Machine-learning estimates, not calculations

crystal; space group; system; method; remark; result
ZrSiO4; I41/amd; Be migration by the interstitial mechanism, zircon-type, charge +2; surrogate HSE06 hybrid DFT; -; migration barrier 0.55 eV
cubic Y2O3; Ia-3; zinc–oxygen complex (Zn_{Y}–O_{i}); surrogate HSE06 hybrid DFT; -; E_b for Zn_{Y}^+1 + O_{i}^+1 -> (Zn_{Y}-O_{i})^+2 (positive = bound) 1 eV
ordered Si0.5Ge0.5; F-43m; migration of the aluminum interstitial, ordered zinc-blende, charge state +3; ML-estimated HSE06 hybrid DFT; -; migration barrier 0.89 eV
In2O3; Ia-3; As migration by the interstitial mechanism, bixbyite, charge -1; ML-r2SCAN meta-GGA; -; migration barrier 1.32 eV
α-quartz GeO2; -; boron–hydrogen complex (B_{Ge}–H_{i}); ML-estimated HSE06 hybrid DFT; shallow levels aren't counted; (+1/0) donor level above the valence band 0.57 eV
Cu2O; Pn-3m; Ba on Cu's site next to P on O's site; ML-estimated HSE06 hybrid DFT; -; E_b for Ba_{Cu}^+1 + P_{O}^+1 -> (Ba_{Cu}-P_{O})^+2 (positive = bound) 0.22 eV
HfO2; Pca21; carbon–lithium complex (C_{i}–Li_{i}); ML-estimated HSE06 hybrid DFT; shallow levels aren't counted; (+1/−1) transition level above the valence band 3.5 eV
Sc2O3; Ia-3; migration of the nickel interstitial, bixbyite, charge state +1; estimated r2SCAN meta-GGA; -; migration barrier 1.02 eV